Surrogate-model predictions

With surrogate r2SCAN+rVV10, we obtain for Pnma ZrPtGe(001) on P-3m1 CaMg2Sb2(0001) (remark: this method failed a lab check: work of separation) an interface separation energy of 1.8 J/m^2.
With surrogate r2SCAN+rVV10, we obtain for YF₃(111) grown on tetragonal GeO₂(100) an interface separation energy of 0.62 J/m^2.
With surrogate r2SCAN+rVV10, we obtain for ScB₂(101̄1) grown on Ca(111) an interface separation energy of 1.91 J/m^2.
Calculations on Al3Sc(111) on N-ended Ta2N(0001) (ε-Fe2N structure) with surrogate r2SCAN+rVV10 (remark: this method has passed no lab check, and failed one on pairs that react) yield a work of interfacial separation per unit area of 3.08 J/m^2.
With surrogate r2SCAN+rVV10, we obtain for HfB₂(0001) grown on Pd(100) an interface separation energy of 5.96 J/m^2.
With surrogate r2SCAN+rVV10, we obtain for Pt(111) grown on Al₄CO₄(110) (remark: this method failed a lab check: work of separation) an interface separation energy of 1.14 J/m^2.
With surrogate r2SCAN+rVV10, we obtain for Cu(111) grown on ScTaO₄(110) (remark: this method failed a lab check: work of separation) an interface separation energy of 0.79 J/m^2.
With surrogate r2SCAN+rVV10, we obtain for the interface between Pb(111) and TaN-ended ε-Fe2N-structured Ta₂N(1̄21̄1) (remark: this method has passed no lab check, and failed one on pairs that react) a work of interfacial separation per unit area of 1.91 J/m^2.
With surrogate r2SCAN+rVV10, we obtain for WSe₂(0001) grown on GaS(0001) an interface separation energy of 0.26 J/m^2.
With surrogate r2SCAN+rVV10, we obtain for TaB₂(101̄1) grown on Nb₅B₆(010) an interface separation energy of 3.98 J/m^2.
With surrogate r2SCAN+rVV10, we obtain for Pm-3n V3Ge(100) on Pn-3m SiC2N4(100) (remark: this method failed a lab check: work of separation) an interface separation energy of 2.39 J/m^2.
Calculations on Pm-3m YZn(100) on I-42d CuBSe2(101) with surrogate r2SCAN+rVV10 (remark: this method failed a lab check: work of separation) yield an interface separation energy of 2.41 J/m^2.
With surrogate r2SCAN+rVV10, we obtain for Ni₂Ge(100) grown on MgCu₂(110) an interface separation energy of 2.82 J/m^2.
With surrogate r2SCAN+rVV10, we obtain for bcc W(110) grown on CuRhO₂(101̄4) (remark: this method failed a lab check: work of separation) an interface separation energy of 4.22 J/m^2.
Calculations on Al(100) grown on Ni₂Ge(001) with surrogate r2SCAN+rVV10 yield an interface separation energy of 3.7 J/m^2.
Calculations on bcc W(110) grown on MgSb₂O₆(100) with surrogate r2SCAN+rVV10 (remark: this method failed a lab check: work of separation) yield an interface separation energy of 3.72 J/m^2.
With surrogate r2SCAN+rVV10, we obtain for Ta₃S₂(010) grown on PrHg(110) an interface separation energy of 1.41 J/m^2.
With surrogate r2SCAN+rVV10, we obtain for YH₂(111) grown on V₂GaC(0001) an interface separation energy of 2.58 J/m^2.
With surrogate r2SCAN+rVV10, we obtain for Pm-3m ScAl3(100) on Fm-3m PtIn2(111) an interface separation energy of 1.91 J/m^2.
With surrogate r2SCAN+rVV10, we obtain for Pm-3m ScF3(110) on Fdd2 Ba3P4(010) an interface separation energy of 0.9 J/m^2.
With surrogate r2SCAN+rVV10, we obtain for YMg(100) grown on YSb(100) an interface separation energy of 1.54 J/m^2.
With surrogate r2SCAN+rVV10, we obtain for TiSb₂(112) grown on YH₂(111) an interface separation energy of 1.69 J/m^2.
With surrogate r2SCAN+rVV10, we obtain for Fm-3m Pt(110) on Fd-3m ZnAl2S4(110) (remark: this method failed a lab check: work of separation) an interface separation energy of 1.8 J/m^2.
With surrogate r2SCAN+rVV10, we obtain for the interface between Al₃Sc(111) and rhombohedral trifluoride-structured AlF₃(101̄0) (remark: this method failed a lab check: a work of adhesion's change between two substrates) a work of interfacial separation per unit area of 0.83 J/m^2.
Calculations on Os(0001) grown on W₂B(001) with surrogate r2SCAN+rVV10 yield an interface separation energy of 6.32 J/m^2.
With surrogate r2SCAN+rVV10, we obtain for MoC(101̄0) grown on Si(111) (remark: this method failed a lab check: work of separation) an interface separation energy of 3.21 J/m^2.
Calculations on CoGe₂(111) grown on Zn₂V₂O₇(110) with surrogate r2SCAN+rVV10 (remark: this method failed a lab check: work of separation) yield an interface separation energy of 0.79 J/m^2.
Calculations on Ni₂In₃(011̄1) grown on Sb(0001) with surrogate r2SCAN+rVV10 yield an interface separation energy of 0.87 J/m^2.
Calculations on Pt(111) grown on Li₂AgSb(110) with surrogate r2SCAN+rVV10 (remark: this method failed a lab check: work of separation) yield an interface separation energy of 2.73 J/m^2.
With surrogate r2SCAN+rVV10, we obtain for the interface between K(110) and andalusite-structured Al₂SiO₅(001) (remark: this method failed a lab check: a work of adhesion's change between two substrates) a work of interfacial separation per unit area of 0.74 J/m^2.
With surrogate r2SCAN+rVV10, we obtain for Im-3m Mo(111) on Pa-3 PdSb2(111) an interface separation energy of 3.94 J/m^2.
Calculations on the interface between Cr(110) and Sr-ended orthorhombic perovskite-structured SrZrO₃(010) with surrogate r2SCAN+rVV10 (remark: this method failed a lab check: a work of adhesion's change between two substrates) yield a work of interfacial separation per unit area of 1.3 J/m^2.